Estimates, from a fitted model

# ML-estimated C13 [gigapascals]; ML-estimated melting temperature [kelvin]
NiTlCCl7 | 7.6, 492
DyTeF | 34.7, 1731
CaIF | 13.9, 1148
Ho2Cu9Sn3Hg4 | 78, 1112
GaTlSb4C4 | 17.0, 770
CoB2 (space group P63/mmc) | 186, 1764
Sn2Al4NiTm | 50.1, 1257
WI2 | 9.4, 1010